Task: estimate the ML-r2SCAN+U and HSE06 result for Na2Gd2Ti4MnO14 (Pmc21).
Answer: electronic permittivity 5.23

Q: What does ML-r²SCAN give for GeC (P3m1) (at 300 K)?
A: The isotopically pure lattice thermal conductivity is 282 W/(m K).

Q: What does ML-r2SCAN+rVV10 give for paired Sc-on-S and S-on-Sc antisites in Na6Zr3Sc6V10S30 (C2/m) (charge: 0)?
A: The energy to exchange two nearby atoms is 5.97 eV.

Q: What does ML-r2SCAN+rVV10 give for RuC4O4I2 (C2/c)?
A: The electron effective mass is 3.5 m_e.

Task: estimate the ML-r²SCAN result for intermetallic SrRuPdAl2 (P4/nmm).
Answer: formation energy -0.59 eV/atom

Q: What does ML-r²SCAN give for a-SiO2/(Nd,Pr)O_x/a-HfO2 (Nd:Pr = 50:50 in the interlayer) (remark: a learned potential made the glass; this method failed a lab check; the HfO2 is largely crystalline)?
A: The threshold shift is -0.607 V.

Q: What does ML-r²SCAN give for the titanium zirconium carbide TiZr4C5 (P212121)?
A: The resistivity at 300 K is 24.6 μΩ cm.

Q: What does ML-r2SCAN+rVV10 give for CsRbCu2TiO4 (Ima2)?
A: The hole mass is 3.5 m_e.

Task: estimate the ML-r2SCAN with HSE06 band edges result for gallium arsenide (001) covered by VPd3 (remark: this method failed a lab check).
Answer: electron barrier 0.70 eV

Task: estimate the ML-r2SCAN+U result for the scandium indium chromium oxide ScIn2CrO6 (R3).
Answer: hole mass 5.9 m_e

Q: What does ML-r²SCAN give for Li3CrO4Cl (P4/nmm)?
A: The electron effective mass is 4.9 m_e.

Q: What does ML-r²SCAN give for NiGe(BO3)2 (R-3)?
A: The static dielectric constant is 8.5.

Task: estimate the ML-r²SCAN result for YMgB5O10 (P21/c).
Answer: predicted band gap 6.51 eV

Task: estimate the ML-r²SCAN result for CuNb2GeO8 (I-4m2) (temperature: 300).
Answer: mean lattice thermal conductivity with one isotope of each element at 300 K by the Boltzmann equation in r2SCAN 4.8 W/(m K)

Task: estimate the ML-r2SCAN+rVV10 result for Na2Cu4Cd4ZnIn4VSe16 (Pmm2).
Answer: formation energy -0.68 eV/atom

Q: What does ML-r²SCAN give for paired Sr-on-Si and Si-on-Sr antisites in SrSi2O5 (P-1) (charge: 0)?
A: The energy to exchange two nearby atoms is 6.53 eV.

Task: estimate the ML-HSE06 + spin-orbit coupling result for In0.1875Al0.125Ga0.6875As/GaAs0.625Sb0.375 on In0.3125Al0.6875P(001) (remark: this method failed a lab check).
Answer: hole barrier from the first layer into the second -0.57 eV

Q: What does ML-r²SCAN give for Y3Se3TeBr (C2/c)?
A: The electronic permittivity by r2SCAN is 6.02.

Q: What does an ML model of a dielectric-dependent hybrid + spin-orbit coupling give for the Ag0.5K0.5NbO3/BaTi0.5Zr0.5O3 heterojunction grown on SrTiO3(001) (remark: this method failed a lab check)?
A: The electron barrier from the first layer into the second is 1.05 eV.

Task: estimate the ML-r2SCAN+rVV10 result for the rubidium thallium copper chloride RbTlCuCl4 (P21/m).
Answer: formation energy -1.33 eV/atom

Q: What does ML-r2SCAN+rVV10 with HSE06 band edges give for antisite selenium on the magnesium sublattice in magnesium cadmium selenide Mg2Cd3Se5 (I-4m2) (remark: further charges may be stable)?
A: The transition level above valence band (+1/0) is 0.62 eV.

Q: What does ML-r²SCAN give for RbCuZnS2 (Cmme)?
A: The predicted band gap is 2.41 eV.

Q: What does ML-r2SCAN+rVV10 give for Ta0.66Zr0.19Nb0.15O2.405 glass (remark: a learned potential made the glass)?
A: The density is 6.72 g/cm³.

Q: What does ML-r2SCAN+rVV10 give for amorphous Hf50S24Nb18Ta8 oxide (remark: a learned potential made the glass)?
A: The formation energy is -3.04 eV/atom.

Q: What does ML-r²SCAN give for Ba3Pu2Zr5Ru2O21 (Cc)?
A: The electron effective mass is 18.9 m_e.

Task: estimate the ML-r2SCANh result for Cu2CdSiS4 (I-42m).
Answer: static dielectric constant 8.8

Task: estimate the ML-r2SCAN+D3 result for Ge0.3Si0.24Sb0.03Te0.31S0.12 glass (remark: a learned potential made the glass).
Answer: predicted gap without tail states 1.21 eV

Task: estimate the ML-r2SCAN+rVV10 result for the HfSiS–ML zirconium disulfide interface.
Answer: unrelaxed work of separation 0.27 J/m²

Q: What does ML-r²SCAN give for MnCoNiIn (F-43m)?
A: The predicted band gap is 0.00 eV.

Task: estimate the ML-r²SCAN result for the (100) face of strontium tantalum oxide SrTaO3 (Pm-3m).
Answer: adsorption energy of F by r2SCAN -3.19 eV

Task: estimate the ML-HSE result for the vanadium titanium oxide VTiO3 (R-3c).
Answer: predicted band gap 1.32 eV

Q: What does ML-r2SCAN+rVV10 give for Al(001) on B-ended TiB2(0001) (aluminium diboride structure) (remark: this method failed a lab check)?
A: The work of separation is 3.62 J/m².